Estimates, from a fitted model

Columns: ML-estimated volume per atom [Å³]; ML-estimated bulk modulus [gigapascals]; ML-estimated shear modulus [GPa]
LiSr4(GaN2)3, 14.95, 100, 58
Cu6Hg3P4S12, 19.40, 71, 26.7
PdRu2, 13.93, 260, 127
ErRhB4, 10.11, 220, 141
RbScSe2, 27.2, 44, 26.4
YH6F3O3, 8.99, 43, 18.4
Ca2MoN3, 14.93, 100, 49.0
Se2O5F2, 15.11, 15, 9.1